AlP₁₋ₓSbₓ (x = 0.375)/Ge, (110) orientation, at the in-plane lattice constant of GaAs
functional: ML-HSE06 with spin–orbit coupling
remark: this method failed a lab check
hole barrier from the first layer into the second: -0.78 eV

tetragonal BaSrTi₂O₆(110) [perovskite (100)]/orthorhombic YGe(111) interface
functional: ML-r2SCAN+rVV10
remark: this method failed a lab check
work of separation: 1.82 J/m²

In0.0625Ga0.9375As0.9375P0.0625/Cd0.6875Mg0.3125S0.75Te0.25 on GaAs(001)
functional: ML-HSE06 with spin–orbit coupling
remark: this method failed a lab check
electron barrier from the first layer into the second: -0.17 eV

cubic SrO(100)/orthorhombic FeP₂(101) junction
functional: ML-r2SCAN+rVV10 with HSE06 band edges
valence offset (film less substrate): -1.75 eV

zinc-blende ZnTe(110)/cubic GaP(110) junction
functional: ML-r2SCAN+rVV10 with HSE06 band edges
valence offset (film less substrate): 0.15 eV

Ca₆Ga₅N [R3̄c]
functional: ML-r2SCAN
plasma frequency: 1.91 eV

Ce3AsS3 [P213]
functional: ML-r2SCAN
hole mass: 23.2 m_e

a-Al₂O₃/crystalline Rh₃Ru interface
functional: ML-r2SCAN
remark: a learned potential made the glass
unrelaxed work of separation: 1.24 J/m²